These calculated values have been blurred a little, so none is exact.

Estimated E$_{bind}$ (neutral pair from neutral constituents, > 0 is attractive) for the Si–C complex (Si$_{C}$–C$_{i}$) in 4H-silicon carbide (approximate HSE06): about 1.07 eV.
The approximate HSE06 E$_{bind}$ (neutral pair from neutral constituents, > 0 is attractive) for the F–Lu complex (F$_{O}$–Lu$_{Hf}$) in m-hafnium oxide is about 5.6 eV.
With exchange and correlation described by approximate HSE06, the E$_{bind}$ (neutral pair from neutral constituents, > 0 is attractive) for Al on Zn's site next to a vacancy of S in zinc-blende ZnS (F-43m) is 0.15 eV.
With approximate HSE06, the E$_{bind}$ (neutral pair from neutral constituents, > 0 is attractive) for the F–Mg complex (F$_{O}$–Mg$_{In}$) in c-indium oxide is 2.82 eV.
Note that the approximate HSE06 E$_{bind}$ (neutral pair from neutral constituents, > 0 is attractive) for the P–Ta complex (P$_{Se}$–Ta$_{W}$) in 2H-tungsten diselenide is -0.04 eV.
Method: approximate HSE06; property: E$_{bind}$ (neutral pair from neutral constituents, > 0 is attractive); structure: the Si–Ti complex (Si$_{Hf}$–Ti$_{Hf}$) in monoclinic hafnium oxide; value: about 0.1 eV.
The approximate HSE06 functional places the E$_{bind}$ (neutral pair from neutral constituents, > 0 is attractive) for the Sr–Y complex (Sr$_{Zr}$–Y$_{Zr}$) in baddeleyite (zirconia) (remark: the host may rearrange around Sr_Zr–Y_Zr(0); the host may rearrange around Sr_Zr(0)) at about 0.85 eV.
Within the approximate HSE06 approximation, the E$_{bind}$ (neutral pair from neutral constituents, > 0 is attractive) for the S–Zr complex (S$_{O}$–Zr$_{Hf}$) in baddeleyite-type hafnium oxide takes the value about 0.56 eV.
The E$_{bind}$ (neutral pair from neutral constituents, > 0 is attractive) that approximate HSE06 assigns to La on Zr's site next to Sc on Hf's site in HfZrO4 (Pc, an ordered alloy) is 1.59 eV.
